# Predictions of a model fitted to DFT for real and hypothetical materials (not first-principles results)

Q: What does ML-r²SCAN+U give for RuLuF$_6$ in I4/mmm?
A: The effective mass of a hole (m*$_h$) is 9.4 m_0.

Q: What does ML-DFT (PBEsol) give for Nb$_4$Ge$_3$Pb$_3$W$_4$ in R3m?
A: The shear modulus is 47.3 GPa.

Q: What does ML-r2SCAN meta-GGA give for the (10-10) surface of Hf3B4N in P63/mmc?
A: The electron work function is 3.64 eV.

Q: What does ML-r²SCAN with HSE06 band edges give for a Si-for-As substitution in Ag$_2$TlAsS$_4$ in I222 (remark: further charges may be stable)?
A: The (-1/0) CTL above the VBM is 0.07 eV.

Task: estimate the ML-r2SCAN meta-GGA result for Ga$_2$Zn$_2$O$_5$ in R3m.
Answer: Tr(κ$_L$)/3 of the isotopically pure material at room temperature (BTE, r2SCAN functional) 10.6 W/m·K

Q: What does ML-r2SCAN meta-GGA give for the crystalline W$_3$AlC$_4$/a-Al$_2$O$_3$ interface, interfacial oxygen 2 nm⁻² (remark: a learned potential made the glass)?
A: The rigid work of separation is 2.23 J/m2.

Task: estimate the ML-r²SCAN with hybrid band edges result for a-Lu$_2$O$_3$ on Si$_3$Ge (remark: a learned potential made the glass; this method failed a lab check).
Answer: CBO (Lu$_2$O$_3$ relative to Si$_3$Ge) 1.92 eV

Q: What does ML-r2SCAN meta-GGA give for PrMgSi2 in Imm2?
A: The plasma energy ħω_p is 3.09 eV.

Task: estimate the ML-HSE06 with spin–orbit coupling result for an In$_{0.9375}$Al$_{0.0625}$Sb/MgTe heterostructure, pseudomorphic on InSb(001) (remark: this method failed a lab check).
Answer: barrier height for electrons going from In$_{0.9375}$Al$_{0.0625}$Sb to MgTe 1.29 eV

Q: What does ML-r2SCAN meta-GGA give for IrV$_2$C in P6$_3$/mmc?
A: The plasma energy ħω_p is 4.78 eV.

Task: estimate the ML-HSE06 with spin-orbit coupling result for GaBaSb$_3$ in Cc.
Answer: estimated band gap 0.64 eV

Q: What does ML-r2SCAN meta-GGA give for the (110) surface plane of MoTa$_{12}$O$_{33}$ in C2?
A: The ionization potential (IP) is 6.79 eV.

Task: estimate the ML-r²SCAN on a learned potential's paths result for Ca vacancy migration in BiPd$_2$Ca$_6$ in Immm (path: the easiest).
Answer: migration energy barrier 0.45 eV

Task: estimate the ML-DFT (PBEsol) result for Ni$_9$Hf$_2$Mg in P4/mmm.
Answer: shear modulus 90 GPa

Q: What does ML-r²SCAN+rVV10 give for Ba$_2$GeSb$_2$ in Cm (calculated at 300 K)?
A: The monoisotopic lattice thermal conductivity is 1.30 W/m·K.

Q: What does ML-r²SCAN+rVV10 give for amorphous Mo90Mg10 oxynitride with 6% N (remark: a learned potential made the glass)?
A: The ΔE$_f$ is -2.25 eV atom⁻¹.

Task: estimate the ML-r²SCAN+rVV10 result for Y5Ge4Se14 in P-1.
Answer: formation energy -1.28 eV atom⁻¹

Task: estimate the ML-r²SCAN with hybrid band edges result for a-Zr$_{0.7}$Si$_{0.3}$O$_2$ on 1L-WS$_2$ (remark: a learned potential made the glass; this method failed a lab check).
Answer: CBO (Zr$_{0.7}$Si$_{0.3}$O$_2$ relative to WS$_2$) 1.56 eV

Task: estimate the ML-r²SCAN+rVV10 result for 62.6La$_2$O$_3$–37.4ZnO glass (mol%) (remark: a learned potential made the glass).
Answer: ΔE$_f$ -3.26 eV atom⁻¹

Task: estimate the ML-HSEsol result for SrCa2Al2ZnS9 in C2/m.
Answer: estimated band gap 3.12 eV

Task: estimate the ML-r2SCAN meta-GGA result for a neutral O-site vacancy in ZnCdMg$_2$O$_4$ in I$\bar{4}$2m (O-rich).
Answer: defect formation energy 4.33 eV

Task: estimate the ML-r²SCAN with hybrid band edges result for a-La$_{0.9}$Mg$_{0.1}$O$_{1.45}$ on Si (remark: a learned potential made the glass; this method failed a lab check).
Answer: CBO (La$_{0.9}$Mg$_{0.1}$O$_{1.45}$ relative to Si) 1.83 eV

Q: What does ML-r2SCAN meta-GGA give for a neutral Sr-site vacancy in Sr$_2$Sc$_2$B$_4$O$_{11}$ in P$\bar{1}$ (Sr-rich)?
A: The defect formation energy is 10.57 eV.

Q: What does ML-r2SCAN meta-GGA give for Mn$_2$Al$_3$N$_6$ in Cmcm?
A: The formation energy is -0.85 eV atom⁻¹.